Surrogate-model predictions

compound  functional  remark  result
R3̄m Ca₂PI(0001) with an I4₁/amd yttrium orthovanadate (100) overlayer  ML-r2SCAN+rVV10  -  work per unit area to separate the interface into two free surfaces 0.22 J/m^2
P6/mmm TaB2(10-12) on Immm LiC(011)  ML-r2SCAN+rVV10  this method failed a lab check: work of separation  work per unit area to separate the interface into two free surfaces 1.96 J/m^2
P4/nmm AgLaOS(001) with a F4̄3m DyNiSb(110) overlayer  ML-r2SCAN+rVV10  -  work per unit area to separate the interface into two free surfaces 1.87 J/m^2
Mo-terminated dimolybdenum boride (001)–iron(110) interface  ML-r2SCAN+rVV10  this method has passed no lab check, and failed one on pairs that react  reversible work per unit area to separate the interface into two free surfaces 5.01 J/m^2
polar orthorhombic hafnia-structured zirconia(100)–sodium(110) interface  ML-r2SCAN+rVV10  this method failed a lab check: a work of adhesion's change between two substrates  reversible work per unit area to separate the interface into two free surfaces 0.92 J/m^2
F-43m BeTe(111)B on P63mc PbI2(0001) [4H polytype]  ML-r2SCAN+rVV10  -  work per unit area to separate the interface into two free surfaces 0.11 J/m^2
Fm3̄m magnesium silicide (110) with a Fd3̄m germanium(110) overlayer  ML-r2SCAN+rVV10  -  work per unit area to separate the interface into two free surfaces 1.69 J/m^2
Fm3̄m actinium(111) with a Cmcm titanium disilicide (010) overlayer  ML-r2SCAN+rVV10  -  work per unit area to separate the interface into two free surfaces 2.52 J/m^2
Fd3̄m cobalt chromite (111) with a P2₁/m zirconium tritelluride (001) overlayer  ML-r2SCAN+rVV10  this method failed a lab check: work of separation  work per unit area to separate the interface into two free surfaces 0.62 J/m^2
Fd3̄m MgRh₂O₄(110) with a Pm3̄n trimolybdenum silicide (110) overlayer  ML-r2SCAN+rVV10  this method failed a lab check: work of separation  work per unit area to separate the interface into two free surfaces 4.28 J/m^2
Fm3̄m barium magnesium tungstate (110) with a Pm3̄m LiTl(110) overlayer  ML-r2SCAN+rVV10  this method failed a lab check: work of separation  work per unit area to separate the interface into two free surfaces 1.07 J/m^2
P6₃/mcm Zr₅Al₃C(101̄0) with a Pmmn Cu₃Sn(001) overlayer  ML-r2SCAN+rVV10  -  work per unit area to separate the interface into two free surfaces 2.58 J/m^2
P6₃/mmc titanium(101̄1) with a Pm3̄m HfIr₃(111) overlayer  ML-r2SCAN+rVV10  -  work per unit area to separate the interface into two free surfaces 5.51 J/m^2
Fm3̄m nickel(100) with a Fd3̄m YNi₂(110) overlayer  ML-r2SCAN+rVV10  -  work per unit area to separate the interface into two free surfaces 4.29 J/m^2
P6/mmm tantalum diboride (0001) with a Fm3̄m triiron aluminide (111) overlayer  ML-r2SCAN+rVV10  -  work per unit area to separate the interface into two free surfaces 4.23 J/m^2
I4̄ InPS₄(100) with a Pm3̄m TiIr₃(111) overlayer  ML-r2SCAN+rVV10  this method failed a lab check: work of separation  work per unit area to separate the interface into two free surfaces 1.9 J/m^2
Pnma chrome carbide (101) with a Fm3̄m silver(100) overlayer  ML-r2SCAN+rVV10  -  work per unit area to separate the interface into two free surfaces 2.39 J/m^2
Pm-3m BaMoO3(111) on Fd-3m LiGa(111)  ML-r2SCAN+rVV10  -  work per unit area to separate the interface into two free surfaces 1.81 J/m^2
F4̄3m cadmium telluride (110) with a Pnma Ir₂Si(010) overlayer  ML-r2SCAN+rVV10  this method failed a lab check: work of separation  work per unit area to separate the interface into two free surfaces 1.36 J/m^2
P6₃/mcm Hf₅Al₃N(101̄0) with a Fddd titanium disilicide (111) overlayer  ML-r2SCAN+rVV10  -  work per unit area to separate the interface into two free surfaces 3.17 J/m^2
Pnma ZrGe(110) on F-43m InP(100)  ML-r2SCAN+rVV10  this method failed a lab check: work of separation  work per unit area to separate the interface into two free surfaces 2.03 J/m^2
R3̄m KLaO₂(0001) with a Pnma germanium monosulfide (100) overlayer  ML-r2SCAN+rVV10  -  work per unit area to separate the interface into two free surfaces 0.23 J/m^2
Fd3̄m LaMg₂(110) with a Fm3̄m thorium mononitride (111) overlayer  ML-r2SCAN+rVV10  -  work per unit area to separate the interface into two free surfaces 2.32 J/m^2
F4̄3m zinc selenide (111)B with a P6₃/mmc Ta₂AlC(0001) overlayer  ML-r2SCAN+rVV10  this method failed a lab check: work of separation  work per unit area to separate the interface into two free surfaces 2.76 J/m^2
Pm3̄m strontium zirconate (100) with a Pm3̄m ruthenium aluminide (100) overlayer  ML-r2SCAN+rVV10  this method failed a lab check: work of separation  work per unit area to separate the interface into two free surfaces 2.92 J/m^2
Im3̄m Ir₃Ge₇(110) with an I4/mcm cobalt distannide (101) overlayer  ML-r2SCAN+rVV10  -  work per unit area to separate the interface into two free surfaces 1.89 J/m^2
Pnma SrCaSn(001) with a R3̄m copper gallium oxide (112̄0) overlayer  ML-r2SCAN+rVV10  -  work per unit area to separate the interface into two free surfaces 1.44 J/m^2
R3̄m thallium bismuth sulfide (0001) with a P3̄m1 zirconium ditelluride (0001) overlayer  ML-r2SCAN+rVV10  this method failed a lab check: work of separation  work per unit area to separate the interface into two free surfaces 0.3 J/m^2
Pnma strontium carbonate (001) with a P6₃/mmc Ta₃AlC₂(0001) overlayer  ML-r2SCAN+rVV10  this method failed a lab check: work of separation  work per unit area to separate the interface into two free surfaces 1.07 J/m^2
F4̄3m NbRuSb(100) with a Fd3̄m zinc gallate (100) overlayer  ML-r2SCAN+rVV10  -  work per unit area to separate the interface into two free surfaces 2.39 J/m^2
I4/mmm molybdenum disilicide (110) with a Cmcm CaAg(010) overlayer  ML-r2SCAN+rVV10  -  work per unit area to separate the interface into two free surfaces 2.02 J/m^2
I4/mmm zirconium trialuminide (001) with a P6₃/mmc Ti₂GaC(0001) overlayer  ML-r2SCAN+rVV10  -  work per unit area to separate the interface into two free surfaces 4.01 J/m^2